Neural-network predictions for possibly hypothetical materials

Within ML-r2SCAN+rVV10, a film of TmMg(110) on thallium fluoroberyllate (100) (remark: this method failed a lab check) is found to have a work of separation of 1.55 J/m².
Within ML-r2SCAN+rVV10, a film of Ti3Se4(10-10) on gallium phosphide (110) (remark: this method failed a lab check) is found to have a work of separation of 1.15 J/m².